Estimates from a network trained on simulations for known or invented materials

ML-r2SCAN meta-GGA gives Ni5Si (Cmmm) an interband part of Im ε(ω) at a photon energy of 0.75 eV of 65.

ML-r2SCAN meta-GGA gives CsMgMnRh2 (Cmmm) an absolute value of the spin polarization at EF of 0 %.

ML-r²SCAN+rVV10 predicts that K4CeAc3S8 (R-3m) has an energy separation to the next conduction band of the same spin of 0.0 eV.

ML-r²SCAN with HSE06 band edges predicts that a cobalt contact on 3C-SiC (110) (remark: this method failed a lab check) has a hole Schottky barrier of 1.6 eV.

ML-HSE06 hybrid DFT gives Cl on O's site in PtP2O6 (Pmna) (remark: further charges may be stable) a (1−/0) CTL below the CBM of 2.2 eV.

ML-r²SCAN+rVV10 predicts that a P-4m2 Si3Ge (210) [diamond structure (310)]/P-3m1 GST (0001) stack has an interface dipole of 0.4 eV.

ML-r2SCAN meta-GGA predicts that HoRuAsO (P4/nmm) (remark: 4f moments left out) has a log-log slope of magnetic moment versus volume of 3.1.

ML-r2SCAN meta-GGA predicts that Na7Ru3O6 (P-3m1) has an absolute value of the spin polarization at EF of 38 %.

ML-r²SCAN+rVV10 predicts that Bi2PdPtRhSe4 (P2/m) has a stiffness coefficient c12 of 67 GPa.

ML-r²SCAN+rVV10 gives SrBi2HfO6 (R3) a constant-volume specific heat (Cv, 298 K) of 0.27 J g⁻¹ K⁻¹.

ML-r²SCAN+rVV10 gives BSeF (R3m) a density-of-states mass of conduction electrons of 1.3 m0.

ML-r²SCAN+rVV10 predicts that K2Sn5Te3Pt5S5 (I-4) has a magnetic moment of 0.00 μB/atom.

ML-r²SCAN+rVV10 predicts that Y2AlPt (R3m) has a B/G ratio of 2.6.

ML-r²SCAN shifted to the HSE06 gap predicts that LaYTa2O8 (Pmna) has a n at 589 nm of 2.1.

ML-r²SCAN+rVV10 gives Ba2AlTl2GaSb4 (Amm2) a cohesive energy (E_coh) of 3.3 eV atom⁻¹.

ML-r²SCAN shifted to the HSE06 gap gives SrSi4O9 (P321) an optical birefringence at 589 nm of 0.014.

ML-r2SCAN meta-GGA gives Ca2Ag3AuIn4 (P-4m2) a mass per unit volume of 7.3 g/cm3.

ML-r2SCAN meta-GGA gives HfNbGe4 (Immm) a R(450 nm) of 53 %.

ML-r²SCAN+U gives BaMnGaZr7 (C2/c) a K of 66 GPa.

ML-HSE06+SOC predicts that InP/Hg0.5625Cd0.4375S0.75Te0.25 on GaSb(001) has an estimated bandgap of InP of 0.9 eV.

ML-r2SCAN meta-GGA gives Al2SiSe (I-42d) a sub-gap reflectivity R of 0.25.

ML-r2SCAN meta-GGA gives Ca6Pd2Si (P-62m) a max. plasma freq. of 2.8 eV.

ML-r²SCAN+rVV10 gives CaBaSe2 (Pm) a mass per unit volume of 4.5 g/cm3.

ML-r²SCAN+rVV10 gives a P4mm barium titanate (100)/I4/mcm KInTe2 (100) stack a minimum distance across the interface d_min of 2.8 Å.